Estimates, from a fitted model

Columns: ML-estimated C11 [GPa]; ML-estimated coefficient of thermal conductivity [W/(m K)]; ML-estimated formation enthalpy [eV/atom]
Cd3Fe2Ge3O12 (#230) | 235, 4.6, -1.74
CsV2Ni5IO10 | 149, 2.6, -1.70
Lu8Co0.9Fe0.1In3 | 106, 4.9, -0.43
LiBrO3 | 67, 1.4, -0.74
Fe2Se3 | 31.0, 3.0, -0.35
MnPt0.24Au3.76 | 175, 33, -0.14
Co0.6Ni0.4As3 | 222, 5.5, -0.21
Zn2CO4 (#148) | 127, 2.7, -1.74
GaP3O9 (#220) | 84, 3.2, -2.41
SeF6 | 8.9, 1.5, -1.62
Y0.08Sc0.92S | 240, 26, -2.16
AsAl2 | 112, 28, -0.28
Tb6TiTl3VMo | 114, 1.7, -0.31
VGe2 | 260, 10, -0.17
Yb2Ge2Se7 | 78, 1.0, -1.05
Cu23C6 | 224, 26, 0.30
In3.84Fe0.16Pb3O12 | 234, 3.2, -1.44
Lu0.06Gd0.94 | 68, 6.7, -0.09
ZrNbMo | 233, 26, -0.11
La0.95Ce0.05Br2.34I0.66 | 48.6, 0.68, -2.22
ZrSn3 | 125, 30, -0.45
AlCoZr | 208, 11, -0.55
Bi7S3 | 81, 0.80, -0.18
Cu0.2Na1.8Se | 46.4, 1.5, -1.12
Cu0.99Au0.01 | 170, 370, -0.01
ErZr2Ni2 | 130, 13, -0.42
Dy2Pb2O7 | 280, 1.6, -2.34
TiN0.912Br0.048 | 539, 26, -1.76
AgCl0.99Br0.01 (Fm-3m) | 61, 0.8, -0.66
YNi2Al2C | 226, 21, -0.60
Tl3PO3 | 47.1, 0.9, -1.41
In2CF2 | 75, 2.5, -1.22